Surrogate-model predictions

estimated r²SCAN+rVV10 predicts that orthorhombic LaScO3(100) deposited on orthorhombic BaMgF4(010) has a work of separation of 1.07 J/m².

estimated r²SCAN+rVV10 predicts that cubic PdCu3(100) deposited on orthorhombic Ta5B6(010) has a work of separation of 5.05 J/m².

estimated r²SCAN+rVV10 gives hexagonal Ti2AlC(0001) deposited on tetragonal Cu2ZnGeSe4(103) (remark: this method failed a lab check: work of separation) a work of separation of 3.36 J/m².

estimated r²SCAN+rVV10 predicts that Cu(001) on YSi(010) (CrB structure) (remark: this method has passed no lab check, and failed one on pairs that react) has a work of separation of 2.25 J/m².

estimated r²SCAN+rVV10 gives P-3m1 Ta2C(0001) on P4/mmm FePt(101) a work of separation of 5.08 J/m².

estimated r²SCAN+rVV10 gives tetragonal TiGa3(001) deposited on orthorhombic GeSe(100) (remark: this method failed a lab check: work of separation) a work of separation of 1.23 J/m².

estimated r²SCAN+rVV10 gives orthorhombic V2MoO8(010) deposited on monoclinic Bi2O3(10-1) a work of separation of 0.42 J/m².

estimated r²SCAN+rVV10 gives R-3m Sr3P2O8(0001) on P-1 CaGe2O5(010) a work of separation of 0.52 J/m².